These calculated values have been blurred a little, so none is exact

approximate HSE06 gives a Ge dopant on an Y site neighboring an O self-interstitial (Ge_Y–O_i) in cubic yttrium oxide (space group Ia-3, #206) a binding energy of the complex (energy released on pairing) for Ge_Y^+1 + O_i^+1 -> (Ge_Y-O_i)^+2 of 0.18 eV.

approximate HSE06 gives Ca on Ga's site next to Ge on Ga's site in wurtzite GaN (space group P63mc) a binding energy of the complex (energy released on pairing) for neutral defects of 2.46 eV.

approximate HSE06 gives a N dopant on an O site neighboring Cu in an interstitial position (N_O–Cu_i) in m-hafnium oxide (remark: the host may rearrange around N_O–Cu_i(+6); N_O–Cu_i(+6) may not be converged) a binding energy of the complex (energy released on pairing) for N_O^+4 + Cu_i^+2 -> (N_O-Cu_i)^+6 of -1.49 eV.

approximate HSE06 predicts that Ge on La's site next to Si on La's site in hexagonal La2O3 (space group P-3m1) has a binding energy of the complex (energy released on pairing) for Ge_La^-1 + Si_La^+1 -> (Ge_La-Si_La)^0 of 0.74 eV.

approximate HSE06 predicts that H in an interstitial position neighboring H in an interstitial position (H_i–H_i) in alpha-quartz germanium dioxide has a binding energy of the complex (energy released on pairing) for neutral defects of 2.66 eV.

approximate HSE06 gives an Al dopant on a Hf site neighboring an O-site vacancy (Al_Hf–V_O) in ordered Hf0.5Zr0.5O2 (space group Pc, #7) (ordered mixed crystal) a binding energy of the complex (energy released on pairing) for neutral defects of 3.45 eV.

approximate HSE06 gives Sc on Zr's site next to interstitial F in monoclinic ZrO2 (space group P21/c) (remark: Sc_Zr–F_i(0) can rearrange into a lower defect; the host may rearrange around Sc_Zr–F_i(0); Sc_Zr–F_i can rearrange into a lower defect; the host may rearrange around F_i(0); F_i can rearrange into a lower defect) a binding energy of the complex (energy released on pairing) for Sc_Zr^0 + F_i^0 -> (Sc_Zr-F_i)^0 of 1 eV.

approximate HSE06 gives a F dopant on an O site neighboring a Ti dopant on a Hf site (F_O–Ti_Hf) in hafnon (hafnium silicate) a binding energy of the complex (energy released on pairing) for neutral defects of 2.9 eV.

approximate HSE06 predicts that an Al dopant on a Mg site neighboring a Ga dopant on a Mg site (Al_Mg–Ga_Mg) in MgO (magnesium oxide) has a binding energy of the complex (energy released on pairing) for Al_Mg^+1 + Ga_Mg^-1 -> (Al_Mg-Ga_Mg)^0 of 0.61 eV.

approximate HSE06 gives a Ga substitutional neighboring C in an interstitial position (Ga_Si–C_i) in Si (silicon) a binding energy of the complex (energy released on pairing) for Ga_Si^-1 + C_i^0 -> (Ga_Si-C_i)^-1 of 0.09 eV.

approximate HSE06 gives a Be dopant on a Si site neighboring a vanadium dopant on a Si site in 4H-silicon carbide a binding energy of the complex (energy released on pairing) for Be_Si^-2 + vanadium_Si^0 -> (Be_Si-vanadium_Si)^-2 of 0.43 eV.

approximate HSE06 predicts that C on Al's site next to Ca on Al's site in α-Al2O3 (space group R-3c) has a binding energy of the complex (energy released on pairing) for C_Al^+1 + Ca_Al^0 -> (C_Al-Ca_Al)^+1 of 1.16 eV.

approximate HSE06 predicts that Cl on S's site next to O on S's site in 2H-MoS2 (space group P63/mmc) has a binding energy of the complex (energy released on pairing) for neutral defects of -0.02 eV.

approximate HSE06 gives B on Si's site next to a vacancy of Si in zinc-blende SiGe (space group F-43m) (an ordered alloy) (remark: B_Si–v_Si(-3) can rearrange into a lower defect; B_Si–v_Si can rearrange into a lower defect; B_Si(-1) can rearrange into a lower defect) a binding energy of the complex (energy released on pairing) for B_Si^-1 + V_Si^-2 -> (B_Si-V_Si)^-3 of -0.63 eV.

approximate HSE06 predicts that a vacancy of As next to interstitial H in zinc-blende GaAs (space group F-43m) (remark: v_As–H_i can rearrange into a lower defect; v_As can rearrange into a lower defect) has a binding energy of the complex (energy released on pairing) for V_As^-1 + H_i^+1 -> (V_As-H_i)^0 of 2.49 eV.

approximate HSE06 gives N on P's site next to O on P's site in zinc-blende GaP (space group F-43m) a binding energy of the complex (energy released on pairing) for Fermi level at the conduction band minimum of 0.23 eV.